Surrogate-model predictions

Formula	Space group	System	Theory	Remark	Result
beta-silicon nitride	-	Hᵢ-Ta_Si associate	ML-predicted HSE06	shallow levels aren't counted	E(2+/0) - E_VBM 2.11 eV
c-silicon	-	Se_Si-Ag_Si associate	estimated HSE06	-	association energy for neutral pair from neutral constituents (energy released on pairing) 2.24 eV
diamond-cubic carbon	-	diffusion of carbon-site lutetium via carbon vacancies, 2- charge state	surrogate r2SCAN	-	migration barrier 8.93 eV
monoclinic hafnium oxide	P2₁/c	V_O-P_O associate	ML-estimated HSE06	-	association energy for P_O (q = +5) + V_O (q = +2) -> (P_O-V_O) (q = +7) (energy released on pairing) -1.29 eV
monoclinic zirconia	-	interstitial tungsten (Wᵢ) diffusion, 1+ charge state	ML-predicted r2SCAN	-	migration barrier 2.84 eV
zinc-blende SiGe	F-43m	P on Si's site next to interstitial Mn, an ordered alloy	ML-HSE06	-	association energy for EF = Ev + Eg/2 (energy released on pairing) -0.09 eV
zinc-blende ZnS	F-43m	interstitial C next to interstitial vanadium (V, which isn't a vacancy)	ML-predicted HSE06	-	association energy for Cᵢ (q = -2) + vanadiumᵢ (q = +1) -> (Cᵢ-vanadiumᵢ) (q = -1) (energy released on pairing) 2.33 eV
BN	F-43m	Sc on B's site next to Zr on B's site	ML-estimated HSE06	shallow levels aren't counted	E(+/0) - E_VBM 4.37 eV
ordered Hf₀.₅Zr₀.₅O₂	Pc	Coᵢ-Br_O associate, atomically ordered alloy	ML-HSE06	-	association energy for EF = Ev + Eg/2 (energy released on pairing) 0.05 eV
ZnTe (zinc telluride)	F4̄3m	S_Te-Cu_Zn associate	estimated HSE06	shallow levels aren't counted	E(0/-) - E_VBM 0.29 eV
zircon-type hafnium silicate	-	Kᵢ-Ag_Si associate	ML-HSE06	-	association energy for Ag_Si (q = 0) + Kᵢ (q = +1) -> (Ag_Si-Kᵢ) (q = +1) (energy released on pairing) 0.77 eV
β-gallium oxide	-	interstitial arsenic (Asᵢ) diffusion, 1+ charge state	ML-estimated r2SCAN	-	migration barrier 0.61 eV
c-indium oxide	-	Fᵢ-Re_In associate	surrogate HSE06	shallow levels aren't counted	E(2+/+) - E_VBM 2.13 eV
2H-MoS2	P63/mmc	O on S's site next to Si on Mo's site	surrogate HSE06	-	association energy for EF = Ev + Eg/2 (energy released on pairing) 0.24 eV
sapphire (alumina)	-	Na_Al-Fe_Al associate	ML-estimated HSE06	-	association energy for Fe_Al (q = +1) + Na_Al (q = +1) -> (Fe_Al-Na_Al) (q = +2) (energy released on pairing) 0.53 eV
tetragonal tin monoxide	-	interstitial titanium (Tiᵢ) diffusion, 4+ charge state	surrogate r2SCAN	-	migration barrier 1.06 eV
zincblende silicon carbide	-	Fᵢ-B_C associate	ML-HSE06	-	association energy for B_C (q = -1) + Fᵢ (q = -1) -> (B_C-Fᵢ) (q = -2) (energy released on pairing) -0.35 eV
B4 zinc oxide	-	Nb_Zn-Cl_O associate	surrogate HSE06	-	association energy for neutral pair from neutral constituents (energy released on pairing) -0.66 eV
rutile tin dioxide	P4₂/mnm	Nb_Sn-Ag_Sn associate	ML-estimated HSE06	-	association energy for Ag_Sn (q = -1) + Nb_Sn (q = +1) -> (Ag_Sn-Nb_Sn) (q = 0) (energy released on pairing) 1.06 eV
hexagonal lanthanum oxide	-	Sc_La-F_O associate	ML-predicted HSE06	shallow levels aren't counted	E(+/0) - E_VBM 4.91 eV
wurtzite aluminum nitride	P6₃mc	Y_Al-S_N associate	surrogate HSE06	-	association energy for n-type limit, EF = Ec (energy released on pairing) 0.17 eV
rhombohedral LaAlO3	R-3c	Ba on Al's site next to Si on Al's site	ML-predicted HSE06	-	association energy for Ba_Al (q = +1) + Si_Al (q = +1) -> (Ba_Al-Si_Al) (q = +2) (energy released on pairing) 0.3 eV
CaF₂ (calcium fluoride)	Fm3̄m	Mg_Ca-C_F associate	ML-estimated HSE06	-	association energy for C_F (q = +3) + Mg_Ca (q = 0) -> (C_F-Mg_Ca) (q = +3) (energy released on pairing) 1.15 eV
wurtzite gallium nitride	-	diffusion of gallium-site zirconium via gallium vacancies, 2- charge state	ML-estimated r2SCAN	-	migration barrier 2.39 eV